Machine-learning estimates, not calculations

With ML-estimated r2SCAN+rVV10, we obtain for a hexagonal Pm (0001)/monoclinic Co2Al9 (101) stack an interfacial work of separation of 3 J m-2.

Calculations on a cubic Laves phase LuIr2 (111)/CaCu5-type ThIr5 (11-21) stack with ML-estimated r2SCAN+rVV10 yield an interfacial work of separation of 4.4 J m-2.